Surrogate-model predictions

Ta₃B₂(100) on a TcP₃(100) substrate
functional: ML-estimated r2SCAN+rVV10
remark: this method failed a lab check: work of separation
interfacial work of separation: 3.65 J/m2

ZrW₂(111) on a BeF₂(101̄1) substrate
functional: ML-estimated r2SCAN+rVV10
remark: this method failed a lab check: work of separation
interfacial work of separation: 1.18 J/m2

RbF(100) on a RbN₃(001) substrate
functional: ML-estimated r2SCAN+rVV10
interfacial work of separation: 0.17 J/m2

Re(0001)/ThO₂(110) (fluorite type) interface
functional: ML-estimated r2SCAN+rVV10
remark: this method failed a lab check: a work of adhesion's change between two substrates
interfacial work of separation: 1.29 J/m2

Y₄C₅(110) on a CoSi₂(111) substrate
functional: ML-estimated r2SCAN+rVV10
interfacial work of separation: 2.61 J/m2

Ti₅Al₂C₃(0001) on a rhombohedral LaAlO₃(112̄0) substrate
functional: ML-estimated r2SCAN+rVV10
remark: this method failed a lab check: work of separation
interfacial work of separation: 2.52 J/m2

δ-NbN(100) on an YAg(111) substrate
functional: ML-estimated r2SCAN+rVV10
interfacial work of separation: 1.88 J/m2

P4/mmm PdHg(101) on I4/mmm La2BiO2(103)
functional: ML-estimated r2SCAN+rVV10
interfacial work of separation: 1.15 J/m2

Cu(110) on a TbMg(111) substrate
functional: ML-estimated r2SCAN+rVV10
interfacial work of separation: 2.74 J/m2

Ti₃B₄(001) on a V₅Si₃(101) substrate
functional: ML-estimated r2SCAN+rVV10
interfacial work of separation: 4.3 J/m2

V₂MoO₈(010) on a BaMg₂Sb₂(0001) substrate
functional: ML-estimated r2SCAN+rVV10
interfacial work of separation: 1.73 J/m2

Li(110)/Ni₂Si(100) (Co2Si type) interface
functional: ML-estimated r2SCAN+rVV10
remark: this method has passed no lab check, and failed one on pairs that react
interfacial work of separation: 2.41 J/m2

Y₅Si₃(101̄0) on a LaMg₂(110) substrate
functional: ML-estimated r2SCAN+rVV10
interfacial work of separation: 2.37 J/m2

ScRh₃(111) on a NbIr(110) substrate
functional: ML-estimated r2SCAN+rVV10
interfacial work of separation: 4.94 J/m2

Dy(0001) on a RuAl(110) substrate
functional: ML-estimated r2SCAN+rVV10
interfacial work of separation: 3.78 J/m2

Li(110) on a NdB₆(111) substrate
functional: ML-estimated r2SCAN+rVV10
interfacial work of separation: 1.48 J/m2

V₂GaC(0001) on a HoTl(111) substrate
functional: ML-estimated r2SCAN+rVV10
interfacial work of separation: 2.96 J/m2

MgTe(101̄0) on an AlSb(111)A substrate
functional: ML-estimated r2SCAN+rVV10
interfacial work of separation: 0.74 J/m2

P-3m1 Ag2F(01-11) on C2/m Ni3Sn4(001)
functional: ML-estimated r2SCAN+rVV10
interfacial work of separation: 1.5 J/m2

Sb(011̄5) on a CoGa₃(111) substrate
functional: ML-estimated r2SCAN+rVV10
interfacial work of separation: 1.22 J/m2

R-3m BaSiF6(10-10) on Fm-3m ScN(100)
functional: ML-estimated r2SCAN+rVV10
interfacial work of separation: 0.51 J/m2

P63mc ZnS(0001)A [4H polytype] on P63/m Sr3GaN3(0001)
functional: ML-estimated r2SCAN+rVV10
interfacial work of separation: 0.84 J/m2

TaNi₂(112) on a PmPo(100) substrate
functional: ML-estimated r2SCAN+rVV10
interfacial work of separation: 2.55 J/m2

PdCu₃(100) on a Ta₂Se₃(101̄) substrate
functional: ML-estimated r2SCAN+rVV10
interfacial work of separation: 1.35 J/m2

TbHg(100) on a K(100) substrate
functional: ML-estimated r2SCAN+rVV10
interfacial work of separation: 0.85 J/m2

Ta(110) on a CaBr₂(010) substrate
functional: ML-estimated r2SCAN+rVV10
remark: this method failed a lab check: work of separation
interfacial work of separation: 0.72 J/m2

Im-3m Li(110) on P6/mmm BaAg5(10-10)
functional: ML-estimated r2SCAN+rVV10
interfacial work of separation: 1.58 J/m2

P63/mmc Sr(0001) on Pm-3m Cu3Au(110)
functional: ML-estimated r2SCAN+rVV10
interfacial work of separation: 2.46 J/m2

Pm-3m SrMnO3(111) on Cmc21 Si2N2O(110)
functional: ML-estimated r2SCAN+rVV10
interfacial work of separation: 2.38 J/m2

hexagonal MoS₂(0001) on a GaSb(111)B substrate
functional: ML-estimated r2SCAN+rVV10
interfacial work of separation: 0.24 J/m2

Pnma PtSi(100) on I4/mmm MoSi2(001)
functional: ML-estimated r2SCAN+rVV10
interfacial work of separation: 3.26 J/m2

Cu(111)/Ti-terminated Ti₃AlC₂(0001) (312 MAX type) interface
functional: ML-estimated r2SCAN+rVV10
remark: this method has passed no lab check, and failed one on pairs that react
interfacial work of separation: 4.12 J/m2